Surrogate-model predictions for possibly hypothetical materials (not simulated directly)

Q: What does ML-r2SCAN and r2SCAN+rVV10 give for monoclinic CsCaCuBr<sub>4</sub> [No. 11]?
A: The ε(0) is 7.

Task: estimate the ML-r2SCAN and r2SCAN+rVV10 result for orthorhombic MgP<sub>2</sub> [No. 62].
Answer: ε(0) 11